Surrogate-model predictions

We ran ML-estimated HSE06 on the Ca_Hf-Ti_Hf pair in HfZrO4 (Pc) (an ordered alloy) and found that its charge-conserving binding energy for Ca_Hf(-2) + Ti_Hf(-1) → Ca_Hf–Ti_Hf(-3) is -0.22 eV. We ran estimated HSE06 on Li substituting for Si paired with a single F atom replacing O at nearest-neighbour distance in α-quartz SiO2 (P3221) (remark: shallow levels aren't counted) and found that its 0/-1 charge-state transition energy above the VBM is 2.52 eV.